Machine-learning estimates, not calculations

At the ML-predicted DFT-HSE06 level, B replacing Sn complexed with Na replacing Sn in tetragonal rutile SnO2 (remark: shallow levels aren't counted) shows a (2−/3−) level relative to the valence band maximum of 1.95 eV. At the ML-predicted DFT-HSE06 level, a C-on-Si antisite defect complexed with Pd replacing C in β-SiC (remark: shallow levels aren't counted) shows a (1+/0) level relative to the valence band maximum of 1.21 eV.